| Formula | Space group | Theory | Remark | Highest zone-center phonon frequency [cm⁻¹] |
|---|---|---|---|---|
| MnSr2Te3 | Pnma | ML-r²SCAN | without LO-TO splitting | 199 |